Rough figures, taken from calculations and perturbed at random.

For the metastable (-/2-) charge transition level above the VBM of the Sr_Hf–Mg_Hf pair in monoclinic HfO2 (P21/c) (remark: the host may rearrange around Mg_Hf–Sr_Hf(-2)), approximate HSE06 yields about 1.13 eV.
For the H_i–V_O pair in α-quartz SiO2 (P3221), we find the approximate HSE06 metastable (+/0) charge transition level above the VBM to be 5.55 eV.
Going by approximate HSE06, the metastable (-/2-) charge transition level above the VBM for interstitial H next to interstitial H in α-quartz SiO2 (P3221) (remark: the host may rearrange around H_i–H_i(-2)) should be 5.4 eV.
Approximate HSE06 metastable (-/2-) charge transition level above the VBM for Mg on Ga's site next to a vacancy of Ga in zinc-blende GaAs (F-43m) (remark: Mg_Ga–v_Ga can rearrange into a lower defect): 0.96 eV.
The approximate HSE06 prediction for the metastable (+/0) charge transition level above the VBM of the V_Al–Mg_Al pair in 2H-AlN (remark: Mg_Al–v_Al can rearrange into a lower defect) is about -0.32 eV.
